Note: every value here is a machine-learned estimate of the named method's result; none was calculated or measured. Some random noise has been added.

ML-r²SCAN segregation energy (minimum dopant energy over interface sites minus its energy within the semiconductor) for substitutional Be on the Si site at the interface of Si(100) with an overlayer of ScNi (relaxed from COD 1523178) (remark: an idealized interface): -1.80 eV.
Here the dopant segregation energy (best interface site relative to the semiconductor interior, negative if the interface is preferred) for the Zr2Si (relaxed from COD 2310931)/Si(111) interface with substitutional S on the Si site (remark: an idealized interface) is given by ML-r²SCAN as about -2.5 eV.
The segregation energy (best interface site versus semiconductor bulk, negative values favour pile-up) for an extra Cr atom between lattice sites where Fe3Si meets SiGe(110) (remark: an idealized interface), according to ML-r²SCAN, is -3.41 eV.
[ML-r²SCAN] The bulk-to-interface segregation energy for an extra Ni atom between lattice sites at the junction of ScGe and Si(110) (remark: an idealized interface) is -2.4 eV.
If you need the interface segregation energy (lowest-energy interface site minus semiconductor bulk site) for an interstitial Pd atom at the buried interface of ErSi-covered Si(110) (remark: an idealized interface), ML-r²SCAN gives about -1.40 eV.
As for C on the Si sublattice at the boundary between Si(100) and a film of NbC (rock salt) (remark: an idealized interface), the segregation energy (final minus initial energy as the dopant leaves the semiconductor interior for the best interface site) with ML-r²SCAN comes out at -0.7 eV.
The short answer is that the ML-r²SCAN segregation energy (dopant energy at the best interface site minus that inside the semiconductor) for substitutional As on the Ge site sitting between the Sc (hcp) film and the Ge(100) surface (remark: an idealized interface) is about -1.5 eV.
With exchange and correlation described by ML-r²SCAN, the segregation energy for a single As atom replacing Si at the Si(110) face beneath a layer of Na (bcc) (remark: an idealized interface) is about -1.8 eV.
Based on ML-r²SCAN, the interfacial dopant segregation energy for a substitutional Se atom at the boundary between Si(111) and a film of LaCu2 (remark: an idealized interface) is estimated at -2.5 eV.
The ML-r²SCAN functional places the segregation energy (energy change on moving the dopant from inside the semiconductor to its most stable interface site) for the Ru_i defect where LaSi meets SiGe(100) (remark: an idealized interface) at -2.2 eV.
With the ML-r²SCAN functional, the dopant segregation energy (positive if the dopant prefers the semiconductor interior to every interface site) for the Mn interstitial where a-Si0.6Ca0.4O1.16N0.29 meets SiGe(100) (remark: an idealized interface; a learned potential made the glass) works out to -0.2 eV.
Using ML-r²SCAN, we find that the bulk-to-interface segregation energy for an interface between ScIr and Si(110) containing a single C interstitial (remark: an idealized interface) is -1.8 eV.
Estimated best-site segregation energy for B substituting for Si sitting between the V film and the SiGe(100) surface (remark: an idealized interface) (ML-r²SCAN): -0.7 eV.
For the segregation energy per atom (most stable interface position minus a position inside the semiconductor) of the Zn-on-Si substitution at the interface between Yb and SiGe(100) (remark: an idealized interface), ML-r²SCAN yields -2.0 eV.
